Surrogate-model predictions for known or invented materials.

With ML-r2SCAN+rVV10, we obtain for ScC2 [No. 139] an estimated band gap of 0.00 eV.

With ML-r2SCAN meta-GGA, we obtain for Ba2Gd2SiO7 [No. 4] an energy of formation of -3.41 eV per atom.

Calculations on a chlorine substitutional on selenium in Hg4BeSe5 [No. 82] with ML-HSE06 hybrid DFT (remark: further charges may be stable) yield a transition level above valence band (+1/0) of 0.59 eV.

Calculations on diffusion of interstitial sulfur in Al6SbC2S2 [No. 63] (path: the easiest) with ML-r2SCAN on a learned potential's paths yield a migration barrier of 1.15 eV.

With ML-r2SCAN meta-GGA, we obtain for LuTlAs2O8 [No. 4] (at 300 K) an isotopically pure lattice thermal conductivity of 2.09 W/(m K).

Calculations on a hexagonal Pt2B (0001)/rhombohedral InBO3 (10-11) stack with ML-r2SCAN+rVV10 with HSE06 band edges (remark: this method failed a lab check) yield an electron barrier of 1.68 eV.

With ML-r2SCAN with HSE06 band edges, we obtain for Cr3Ge on GaSb(110) (remark: this method failed a lab check) an electron barrier of 0.34 eV.

With ML-r2SCAN meta-GGA, we obtain for Tl3Sb on amorphous HfO2 (remark: a learned potential made the glass; this method failed a lab check) an effective work function of 3.95 eV.

With ML-r2SCAN meta-GGA, we obtain for Co2GeP [No. 65] a plasma frequency of 4.25 eV.

With ML-r2SCAN+rVV10, we obtain for amorphous GePTe (atomic ratio Ge:P:Te = 9:65:26) (remark: a learned potential made the glass) a density of 3.96 g/cm³.

Calculations on AlYCo2 [No. 59] with ML-GGA-PBEsol yield an estimated band gap of 0.00 eV.

With ML-r2SCAN meta-GGA, we obtain for crystalline HfYC2 on amorphous ZrO2 (remark: a learned potential made the glass; this method failed a lab check) an effective work function of 3.59 eV.

With ML-r2SCAN+rVV10, we obtain for a neutral titanium vacancy in Ti6AgHg [No. 200] (Ti-rich) a defect formation energy of 2.26 eV.

Calculations on YbNb2BiO8 [No. 107] with ML-r2SCAN+rVV10 yield an estimated band gap of 0.66 eV.

With ML-r2SCAN meta-GGA, we obtain for LaTiSi3 [No. 194] (remark: without LO-TO splitting) a top optical phonon of 420 cm⁻¹.

With ML-r2SCAN+rVV10 with HSE06 band edges, we obtain for monoclinic Y2SiO5 (11-1)/orthorhombic Ca2Sn (001), lattice match 2 a valence offset (film less substrate) of -5.50 eV.

With ML-HSE06 with spin-orbit coupling where it matters, averaged at 300 K, we obtain for In4GaBN6 [No. 1] a mean hole mass in HSE06 of 1.30 mₑ.

With ML-r2SCAN meta-GGA, we obtain for CaY2Al2Zn2Ge2 [Cmcm] an energy of formation of -0.63 eV per atom.

Calculations on Rb2TcI2Cl4 [No. 12] with ML-r2SCAN+rVV10 yield an energy of formation of -1.45 eV per atom.

With ML-r2SCAN meta-GGA, we obtain for the (103) facet of Na2MgO2 [No. 122] an ionization potential of 3.29 eV.

Calculations on Sc3Tl3N2O2F20 [No. 2] with ML-GW (G0W0 from r2SCAN) yield an estimated band gap of 6.97 eV.

With ML-r2SCAN with HSE06's shift, we obtain for amorphous Zn86Ta14 oxide (remark: a learned potential made the glass; this method failed a lab check) an estimated Tauc gap of 3.01 eV.

With ML-r2SCAN meta-GGA, we obtain for YMo2N3 [P4/nbm] a bulk modulus of 244 GPa.

Calculations on Ca4LaSe5 [I4/mmm] with ML-r2SCAN+rVV10 yield an energy of formation of -2.30 eV per atom.